Estimates, from a fitted model

For each compound: ML-estimated highest phonon frequency [cm⁻¹]; ML-estimated bulk modulus [GPa]; ML-estimated thermal conductivity [W/m·K]; ML-estimated shear modulus [GPa]; ML-estimated polycrystalline Young's modulus [GPa]
Ca2N3Sb (No. 64) 770 99 6.4 57 141
BaK2O2 295 40.1 2.00 20.0 52
NaO5P2 1289 39.3 2.39 22.4 54
GdTeBr 188 28.4 1.28 15.2 38.6
CuNa2O8W2 953 71 2.49 34.4 88
Na9Lu2Ni2Bi3O18 591 91 2.12 46.1 115
LaNb5O12 (lanthanum niobium oxide) 815 164 1.94 73 191
MgSe0.63Te0.37 303 47.2 4.54 15.0 39.9
Br4Cd3Se2Zn 239 27.1 0.82 11.2 30.5
K3La2I9 (potassium lanthanum iodide) 147 13.1 0.50 6.2 16.2
La3Zr4Au5O20 721 139 2.66 57 150
CuPt3O6 697 217 11.0 56 150
H2Ir12O25 1065 284 43.7 96 254
Cr0.8Bi2Mo0.2O6 (chromium bismuth molybdenum oxide) 944 51 1.47 29.0 71
BaTa4O11 (barium tantalum oxide) 902 173 2.48 40.1 114
ClInSe 271 23.7 1.85 12.2 31.6
Cr2Mo3O9.24S2.76 876 46.8 3.01 26.2 68
CsHMoO4 1788 18.8 1.36 8.7 22.6
Sr0.25Fe0.8La0.75Ni0.2O3 694 154 3.10 72 185
Ba2BiCdO7V 801 78 1.09 32.3 85
Br4Gd3GeI18Rb9 179 12.3 0.440 6.0 15.2
Eu2MnCoO6 (europium manganese cobalt oxide) 623 170 2.97 68 175
Li6EuCl8 (lithium europium chloride) 313 31.4 1.28 18.1 44.8
BiO (bismuth oxide) 391 72 17.1 29.5 76
Mn0.5Os0.5O2 (manganese osmium oxide) 754 159 6.1 64 164
NdBi3(BO3)4 1274 83 1.38 37.8 97
BaTa4S11 (barium tantalum sulfide) 439 48.2 1.30 24.6 61
BeCl8K2Te 487 13.4 0.54 6.2 16.0
B3Cd4SmTe10 (No. 8) 619 27.5 0.78 12.8 33.1
Ba2V2O5 653 113 2.63 53 138
HfCo0.49Rh0.51Sb (hafnium cobalt rhodium antimonide) 237 145 7.5 77 193
Sr0.1Ba2Pd0.9O3 (strontium barium palladium oxide) 563 90 1.66 42.2 109